{"compound": "Cs2 Lu1 S8 Si2 Y1", "space_group": "P2_1", "system": "V_S center, in the growth limit that most favours this defect", "method": "ML-r2SCAN with HSE06 band edges", "remark": "further charges may be stable", "ΔHf (EF = E_VBM + Eg/2) [eV]": 1.45}
{"compound": "Ca1 Cu1 F1 S1", "space_group": "P4/nmm", "system": "P_S center, in the growth limit that most favours this defect", "method": "ML-r2SCAN with HSE06 band edges", "remark": "further charges may be stable", "ΔHf (EF = E_VBM + Eg/2) [eV]": 1.54}
{"compound": "Al4 Ca1 S7", "space_group": "Pmn2_1", "system": "Na_Ca center, in the growth limit that most favours this defect", "method": "ML-r2SCAN with HSE06 band edges", "remark": "further charges may be stable", "ΔHf (EF = E_VBM + Eg/2) [eV]": -0.35}
{"compound": "GaInAs2", "space_group": "I-42d", "system": "Dy on As's site, in the growth that favours it most", "method": "ML-r2SCAN with HSE06 band edges", "remark": "further charges may be stable", "ΔHf (EF = E_VBM + Eg/2) [eV]": 3.08}
{"compound": "LaBiGeS4", "space_group": "P21", "system": "La on Bi's site, in the growth that favours it most", "method": "ML-r2SCAN+rVV10 with HSE06 band edges", "remark": "further charges may be stable", "ΔHf (EF = E_VBM + Eg/2) [eV]": 0.17}
{"compound": "Ga4As3P", "space_group": "P-43m", "system": "interstitial Zn, in the growth that favours it most", "method": "ML-r2SCAN with HSE06 band edges", "remark": "further charges may be stable", "ΔHf (EF = E_VBM + Eg/2) [eV]": 2.43}
{"compound": "O8 Sn3 Ti1", "space_group": "Immm", "system": "N_O center, in the growth limit that most favours this defect", "method": "ML-r2SCAN with HSE06 band edges", "remark": "further charges may be stable", "ΔHf (EF = E_VBM + Eg/2) [eV]": 2.74}
{"compound": "As2 Ca1 Ga2", "space_group": "R-3m", "system": "Sn_As center, in the growth limit that most favours this defect", "method": "ML-r2SCAN with HSE06 band edges", "remark": "further charges may be stable", "ΔHf (EF = E_VBM + Eg/2) [eV]": 0.18}